formula; space group; system; method; remark; result
C3H5BrCuN3S; P21/c, no. 14; -; ML-r²SCAN+rVV10; -; m_e* 5 m0
Zr2SbON3; P-3m1, no. 164; interstitial O (O_i); ML-r²SCAN with HSE06 band edges; further charges may be stable; (+1/0) level relative to the valence band maximum 0.2 eV
MnScInS4 (manganese scandium indium sulfide); Pnma, no. 62; (013) facet; ML-DFT-r2SCAN; -; ionisation energy 5.7 eV
LuTa7O19 (lutetium tantalum oxide); P-6c2, no. 188; one lutetium and one tantalum atom with their lattice sites swapped, charge: 0; ML-DFT-r2SCAN; -; close anti-site pair energy 1.9 eV
SnAs2S2; R-3m, no. 166; -; ML-rev-vdW-DF2; -; ΔH_f -0.2 eV/atom
Mg3V2O8 (magnesium vanadium oxide); Cmce, no. 64; Sn-for-vanadium substitution (Sn_V); an ML model of the study of a defect (r²SCAN, against HSE06's band edges); further charges may be stable; mid-gap defect formation energy in the most favourable chemical-potential limit 2.2 eV
(Rb,Sc)O_x-inserted amorphous SiO2/HfO2 (inserted cations: 50% Rb, 50% Sc); -; -; ML-DFT-r2SCAN; "a learned potential made the glass; this method failed a lab check; the HfO2 is largely crystalline"; threshold-voltage change (ΔV_TH) -1.14 V
Na4VO4; P-1; (010) surface; ML-RPBE; -; DFT-RPBE adsorption energy E_ads of Cl -2.2 eV
Ag2AlIO6; Fm-3m, no. 225; -; ML-DFT-HSE06; -; predicted E_gap 1.5 eV
CuSb on an a-ZrO2 substrate; -; -; ML-DFT-r2SCAN; "a learned potential made the glass; this method failed a lab check"; effective workfunction Φ_eff 4.6 eV
ZnSnF6; R-3; Mn on Sn's site; ML-r²SCAN with HSE06 band edges; further charges may be stable; (0/-1) level relative to the valence band maximum 4.4 eV
Zr5O2N; Pmma, no. 51; -; ML-DFT-HSE06; -; predicted E_gap 0.0 eV
non-crystalline Al0.58Si0.42O1.12N0.39; -; -; ML-DFT-r2SCAN; a learned potential made the glass; formation energy -2.5 eV/atom
SrHf7Bi4P4; Im-3m; -; ML-DFT-r2SCAN; -; bulk modulus B 88 GPa
bilayer Zr5As2Nb4; -; -; ML-r²SCAN+rVV10; this method failed a lab check; W_sep 0.42 J/m^2
PbHfO3/LaGaO3 on Ba0.5Pb0.5TiO3(001); -; -; an ML model of a dielectric-dependent hybrid + spin-orbit coupling; this method failed a lab check; VBO (PbHfO3 relative to LaGaO3) 0.8 eV
CoAl on a diamond(111) substrate; -; -; ML-r²SCAN with HSE06 band edges; this method failed a lab check; n-SBH 4.3 eV
Hf(SO4)2; C2/m; -; ML-r²SCAN+rVV10; -; m_e* 1.3 m0
YICl2; Cmcm, no. 63; -; ML-r²SCAN+rVV10; -; m_e* 1.1 m0
TlNaTeSe; F-43m, no. 216; (211) facet; ML-r²SCAN+rVV10; -; E_surf 0.3 J/m^2
SrAuIn2 intermetallic; Cmcm, no. 63; -; ML-DFT-r2SCAN; -; ΔH_f -0.6 eV/atom
La3Ag intermetallic; Pnma, no. 62; -; ML-DFT-r2SCAN; -; predicted E_gap 0.0 eV
Nb4SnGeB2; P-6m2; (11-22) surface; ML-DFT-r2SCAN; -; workfunction 4.0 eV
non-crystalline SiO2–Nb2O5–TiO2–La2O3 (68.2 mol% SiO2, 10.8 mol% Nb2O5, 18.2 mol% TiO2, 2.8 mol% La2O3); -; -; ML-DFT-r2SCAN; a learned potential made the glass; static k value 8
NaH2SiTe2F3; P-4, no. 81; -; ML-DFT-HSE06; -; ΔH_f -1.6 eV/atom
HfSbS; C2/m, no. 12; -; ML-DFT-r2SCAN; -; predicted E_gap 0.0 eV
Sr3Sn2Se5 (strontium tin selenide); C2/m, no. 12; -; ML-r²SCAN+rVV10; -; bulk modulus B 48 GPa
LaFeSb2 (lanthanum iron antimonide); P4/nmm, no. 129; (111) facet; an ML model of the study of adsorption in HSE06 (starting from r²SCAN's structures); -; ΔE_H* (HSE06) -0.4 eV
Zn2Cu3Si4Ni3Rh8; P-4m2; -; ML-DFT-HSE06; -; predicted E_gap 0.0 eV
Ba4Al2Te2S5; P4/mbm, no. 127; at 300 K; ML-r²SCAN+rVV10; -; isotope-pure lattice thermal conductivity (LTC) 1.9 W/m·K
I4/mmm MoSi2(110) on P31c Si3N4(10-10); -; -; ML-r²SCAN+rVV10 with HSE06 band edges; this method failed a lab check; n-SBH 4.0 eV
Ir3Pt4Ga intermetallic; Pmmm, no. 47; -; ML-DFT-r2SCAN; -; predicted E_gap 0.0 eV